Estimates for ideal, clean interfaces

According to surrogate r2SCAN+rVV10, Pm-3n W(100) on I4/mmm Ca4As2O(001) (remark: this method failed a lab check: work of separation) has a work of separation of 1.85 J/m².
According to surrogate r2SCAN+rVV10, the MnSb(10-10)/AgAlSe2(101) interface (remark: this method failed a lab check: work of separation) has a work of separation of 0.71 J/m².
According to surrogate r2SCAN+rVV10, the TlF3(010)/CdZnTe2(112) [zincblende (110)] interface has a work of separation of 0.9 J/m².
According to surrogate r2SCAN+rVV10, the Cu3Au(110)/Rh(111) interface has a work of separation of 3.54 J/m².
According to surrogate r2SCAN+rVV10, the TiN(001)–Ce(111) interface (remark: this method has passed no lab check, and failed one on pairs that react) has a work of separation of 2.2 J/m².
At the surrogate r2SCAN+rVV10 level, Pm-3m BaMoO3(110) on C2/m Pt3Si(10-1) shows a work of separation of 1.69 J/m².
At the surrogate r2SCAN+rVV10 level, P63/mmc V2AlC(0001) on Fm-3m ThSe(100) shows a work of separation of 2.5 J/m².
According to surrogate r2SCAN+rVV10, the RhSi(001)–Cu3Au(111) interface (remark: this method has passed no lab check, and failed one on pairs that react) has a work of separation of 2.71 J/m².